Formula, Symmetry, Method, ΔE to next VB (same spin) [eV]
Rb6Fe5Br19Cl2, R-3, ML-r²SCAN+U+rVV10, 0.013
Fe4NpSb12, "Im-3, cubic", ML-DFT (r2SCAN), 0.054
C30H28FeCl8O6Cr2, "P-1, triclinic", ML-r²SCAN+rVV10, 0.155
GeCo3O8, C2/m, ML-r²SCAN+U, 0.092
NbCo2FeO8, "Cmmm, orthorhombic", ML-r²SCAN+U, 0.167
Tl2NaRuF6, P21/c, ML-DFT (r2SCAN), 0.000
Fe8MnZn3S16, "P-42_1c, tetragonal", ML-DFT (r2SCAN), 0.025
MnNa2Cl6, "P4_2/mnm, tetragonal", ML-r²SCAN+U, 0.002